Y3Au4Ge4 (C2, #5), V_Ge^0 defect, germanium chemical potential at its upper limit; ML-DFT-r2SCAN; E_f: 1.2 eV
SnW2O8 (C2/c, #15); ML-r2SCAN+U+rVV10; bulk modulus B0: 88 GPa
amorphous silicon scandium oxide (Si0.81Sc0.19O1.905); ML-r2SCAN with HSE06's shift (remark: a learned potential made the glass; this method failed a lab check); predicted optical band gap (Tauc): 6.3 eV
FInV2S6 (R3, #146); ML-DFT-r2SCAN; predicted energy band gap: 0.4 eV